# Output of a DFT surrogate for materials that may not exist (not first-principles results)

Mg2Au2In (space group C2/c, #15)
functional: ML-DFT (r2SCAN)
predicted E_gap: 0.00 eV